Machine-learning estimates, not calculations

Formula, Symmetry, System, Functional, Remark, Result
zinc-blende GaAs, -, "gallium vacancy next to an extra, interstitial cobalt atom", surrogate HSE06, -, binding energy (positive if they attract) (Fermi level at mid-gap) 1.56 eV
"SiGe, ordered as zinc blende (the real alloy is random)", -, one Cu atom in an interstitial position and substitutional B on the Ge site on neighbouring sites, surrogate HSE06, -, pair binding energy for a Fermi level at mid-gap 0.5 eV
zinc-blende ZnS, F-43m, Mn_i-Na_i pair, ML-predicted HSE06, -, pair binding energy at total charge 0 0.65 eV
alpha-Al2O3, R-3c, Y_Al substitutional defect in the first coordination shell of the F_i defect, ML-estimated HSE06, shallow levels aren't counted, location of ε(+2/+1) above the valence band edge 0.02 eV
α-quartz GeO2, -, lithium on the germanium site paired with a lutetium atom occupying a germanium site, ML-estimated HSE06, shallow levels aren't counted, -2/-3 transition level relative to the CBM (downward) 1.16 eV
diamond, -, As on C's site next to interstitial Cr, ML-HSE06, shallow levels aren't counted, (0/-1) level measured from the valence band maximum 4.65 eV
wurtzite AlN, P63mc, complex of a Ga atom occupying a N site and Ge substituting for Al, surrogate HSE06, -, pair binding energy for a Fermi level at the conduction band's bottom 0.82 eV
α-quartz SiO2, -, vacancy of O next to interstitial Cu, estimated HSE06, shallow levels aren't counted, transition level above valence band (+3/+1) 1.3 eV
HfZrO4, Pc, "complex of La on the Zr site and Si in place of one O atom, an ordered alloy", estimated HSE06, shallow levels aren't counted, +1/-1 transition level relative to the CBM (downward) 2.4 eV
wurtzite BeO, -, C-on-O substitution with the N interstitial as its nearest neighbour, ML-HSE06, -, binding energy of the pair in charge state -3 -0.28 eV
wurtzite GaN, -, nearest-neighbour configuration of interstitial K and interstitial Ni, ML-estimated HSE06, -, neutral-state association energy 0.17 eV
2H-WS2, P63/mmc, substitutional Be on the W site immediately neighbouring an interstitial H atom, estimated HSE06, -, fixed-charge binding energy (q = -2) 1.97 eV